NbS<sub>2</sub>Cl<sub>3</sub> in P2<sub>1</sub>/c, No. 14 by ML-r2SCAN+U+rVV10 => predicted band gap 1.54 eV
Pd<sub>9</sub>Ga<sub>2</sub>Al<sub>4</sub>Mg<sub>3</sub> in P4/mmm, No. 123 by ML-r2SCAN meta-GGA => predicted band gap 0.00 eV
NaPS2 in Pca21 by ML-r2SCAN+rVV10 => predicted band gap 2.01 eV
Ta5Fe6Zn in Cmmm by ML-r2SCAN meta-GGA => predicted band gap 0.00 eV